Machine-learning estimates, not calculations

Task: estimate the ML-predicted HSE06 result for Ti occupying one Ga site directly beside the As_Ga substitutional defect in zinc-blende GaAs.
Answer: charge-conserving binding energy for As_Ga(+1) + Ti_Ga(+1) → As_Ga–Ti_Ga(+2) -0.11 eV

Q: What does surrogate HSE06 give for the Sr_Ga-Li_i pair in wurtzite GaN?
A: The binding energy when E_F lies at the conduction band's bottom is 0.66 eV.

Q: What does surrogate HSE06 give for the nearest-neighbour configuration of Be at an interstitial site and interstitial N in monoclinic HfO2?
A: The energy gain upon Be_i(+2) + N_i(-1) → Be_i–N_i(+1) is 1.43 eV.

Task: estimate the ML-predicted HSE06 result for Si occupying one O site in the first coordination shell of an interstitial C atom in rutile (TiO2).
Answer: binding energy (positive if they attract) (Si_O(+4) + C_i(+4) → Si_O–C_i(+8)) -0.41 eV

Task: estimate the surrogate HSE06 result for Fe on W's site next to Re on W's site in 2H-WSe2.
Answer: neutral-state association energy 0.09 eV

Q: What does surrogate HSE06 give for a nearest-neighbor pair of a Fe_i interstitial and substitutional As on the Al sublattice in rhombohedral LaAlO3?
A: The E_B (neutral) is 0.53 eV.

Q: What does ML-HSE06 give for Cl on O's site next to Mo on Zr's site in monoclinic ZrO2?
A: The binding energy evaluated at mid-gap is -0.14 eV.

Q: What does estimated HSE06 give for Hf at a site normally held by Si adjacent to In substituting for Si in beta-Si3N4 (P63/m)?
A: The energy lowering upon pairing, Hf_Si(-2) + In_Si(-1) → Hf_Si–In_Si(-3) is -0.75 eV.

Q: What does surrogate HSE06 give for the In_Al substitutional defect directly beside substitutional Cu on the Al site in θ-Al2O3 (C2/m)?
A: The binding energy (positive if they attract) (Cu_Al(+1) + In_Al(0) → Cu_Al–In_Al(+1)) is 0.1 eV.

Q: What does ML-predicted HSE06 give for the nearest-neighbour pair of N occupying one C site and substitutional Al on the Si site in 4H-SiC?
A: The complex binding energy for total charge 0 is 0.96 eV.

Task: estimate the ML-predicted HSE06 result for Sc occupying one Mo site with the O interstitial as its nearest neighbour in bulk 2H-MoS2.
Answer: neutral complex dissociation energy 0.46 eV

Q: What does ML-estimated HSE06 give for a nearest-neighbor pair of an As_In substitution and Al on the In site in ZB InP?
A: The pair binding energy for a Fermi level at mid-gap is 0.02 eV.

Task: estimate the estimated HSE06 result for a Na atom occupying a Zn site paired with interstitial H in InGaZnO4 (P2/m) (an ordered alloy).
Answer: fixed-charge binding energy for Na_Zn(0) + H_i(+1) → Na_Zn–H_i(+1) 0.46 eV

Q: What does ML-estimated HSE06 give for substitutional Mo on the Si sublattice paired with a H_i interstitial in orthorhombic Si2N2O?
A: The binding energy of the pair in charge state -2 is 0 eV.

Task: estimate the estimated HSE06 result for a sodium interstitial beside zirconium on the germanium site in alpha-quartz GeO2 (P3121).
Answer: binding energy (positive if they attract) (between neutral defects) 0.3 eV

Q: What does ML-predicted HSE06 give for Ga on B's site next to a vacancy of B in cubic BAs (F-43m)?
A: The charge-conserving binding energy for Ga_B(0) + v_B(-2) → Ga_B–v_B(-2) is 0.47 eV.

Q: What does estimated HSE06 give for the Na_Al-Zr_Al complex in wurtzite AlN?
A: The binding energy (positive if they attract) (Na_Al(-1) + Zr_Al(+1) → Na_Al–Zr_Al(0)) is 0.81 eV.

Task: estimate the surrogate HSE06 result for Si on C's site next to interstitial Mn in diamond.
Answer: binding energy when E_F lies at the conduction band's bottom 0.88 eV

Task: estimate the ML-estimated HSE06 result for a nearest-neighbor pair of an extra, interstitial W atom and Be replacing a W atom in 2H-WS2 (P63/mmc).
Answer: binding energy when E_F lies at the conduction band's bottom 2.48 eV

Task: estimate the ML-predicted HSE06 result for a complex of P in place of one O atom and Zn in place of one Cu atom in cuprite Cu2O.
Answer: charge-conserving binding energy for P_O(-1) + Zn_Cu(+1) → P_O–Zn_Cu(0) 1.05 eV

Task: estimate the ML-predicted HSE06 result for a single Cu interstitial with one Fe atom in an interstitial position as its nearest neighbour in germanium.
Answer: association energy for Cu_i(+1) + Fe_i(0) → Cu_i–Fe_i(+1) 0.25 eV

Task: estimate the ML-estimated HSE result for antimony substituting for zirconium neighboring a vanadium interstitial defect in zircon (ZrSiO4).
Answer: binding energy (positive if they attract) (Fermi level at mid-gap) -0.17 eV

Q: What does ML-HSE06 give for interstitial Be next to interstitial F in α-quartz SiO2?
A: The energy lowering upon pairing, Be_i(+2) + F_i(-1) → Be_i–F_i(+1) is 3.1 eV.

Task: estimate the estimated HSE06 result for In on Zr's site next to S on O's site in HfZrO4 (Pc) (an ordered alloy).
Answer: binding energy (positive if they attract) (In_Zr(-1) + S_O(+2) → In_Zr–S_O(+1)) 0.8 eV

Task: estimate the estimated HSE06 result for N occupying one O site adjacent to one Li atom in an interstitial position in cubic Y2O3 (Ia-3).
Answer: energy gain upon N_O(-1) + Li_i(+1) → N_O–Li_i(0) 0.58 eV

Q: What does ML-estimated HSE06 give for the Fe_i defect immediately neighbouring one Zr atom in place of a host Ga atom in monoclinic Ga2O3?
A: The reaction energy gain for Zr_Ga(+1) + Fe_i(+2) → Zr_Ga–Fe_i(+3) is -0.78 eV.

Q: What does estimated HSE06 give for the F_O-Y_In pair in bixbyite In2O3 (Ia-3)?
A: The binding energy (positive if they attract) (F_O(+1) + Y_In(0) → F_O–Y_In(+1)) is 0.1 eV.

Task: estimate the ML-estimated HSE06 result for Co on Si's site next to interstitial Fe in silicon.
Answer: neutral-state association energy 0.87 eV

Task: estimate the ML-HSE06 result for Li at an interstitial site directly beside one Cl atom in place of a host O atom in wurtzite ZnO.
Answer: neutral-state association energy -0.43 eV

Q: What does ML-HSE06 give for a complex of substitutional Cl on the O site and the C_O substitutional defect at nearest-neighbour separation in hafnon, HfSiO4?
A: The binding energy (positive if they attract) (C_O(-1) + Cl_O(+1) → C_O–Cl_O(0)) is 1.02 eV.

Q: What does ML-HSE06 give for Ag replacing a Sn atom paired with an I atom occupying an O site in tetragonal rutile SnO2?
A: The stabilization energy of the pair in Ag_Sn(-2) + I_O(+1) → Ag_Sn–I_O(-1) is 2.2 eV.

Task: estimate the estimated HSE06 result for the F_As-La_In complex in CuAu-I ordered InGaAs2 (an ordered alloy).
Answer: reaction energy gain for F_As(0) + La_In(0) → F_As–La_In(0) 0.99 eV